Estimates from a network trained on simulations (not simulated directly)

Formula; Space group; Method; Remark; Result
Lu2Pd8P; P-1; ML-r2SCAN; -; N(EF) including spin-orbit coupling 0.347 per eV per atom
Ta₂Ti; P4₂/mnm, No. 136; ML-r2SCAN; -; Im ε_inter at ħω = 0.75 eV 77
C₁₀H₅IF₆O₃S; P1̄, No. 2; ML-r2SCAN+SOC; -; conduction band spin-splitting energy 0.0 meV
amorphous La29Y29Si26Al16 oxide; -; ML-r2SCAN+rVV10; a learned potential made the glass; cation coordination number (mean) 5.69